Machine-learning estimates, not calculations

## polar orthorhombic HfO2, V_Hf defect and interstitial N side by side
estimated HSE06 results
remark: shallow levels aren't counted
(-2/-3) level measured from the valence band maximum: 3.23 eV

## theta-Al2O3, nearest-neighbor pair of a N atom occupying an O site and substitutional As on the Al sublattice
ML-estimated HSE06 results
remark: shallow levels aren't counted
transition level above valence band (+2/+1): 0.49 eV

## 3C-SiC, 1NN complex of a vacant C site with substitutional Te on the Si site
ML-estimated HSE06 results
remark: shallow levels aren't counted
ε(+4/+2) − E_V: 0.32 eV

## wurtzite GaN (P63mc), complex of cadmium in place of one gallium atom and molybdenum replacing a gallium atom
estimated HSE06 results
remark: shallow levels aren't counted
energy of the 0/-1 transition above the valence band top: 2.97 eV

## quartz-type GeO2, nearest-neighbour pair of an extra Fe atom between lattice sites and P at a site normally held by Ge
ML-predicted HSE06 results
remark: shallow levels aren't counted
ε(+1/-1) above the valence band maximum: 4.94 eV

## wurtzite AlN, La_Al-La_Al pair
ML-predicted HSE06 results
remark: shallow levels aren't counted
transition level above valence band (+1/0): 0.68 eV

## diamond cubic Si (Fd-3m), nearest-neighbor pair of a carbon interstitial and a missing silicon atom
ML-predicted HSE06 results
remark: shallow levels aren't counted
+1/0 thermodynamic level (from VBM): 0.27 eV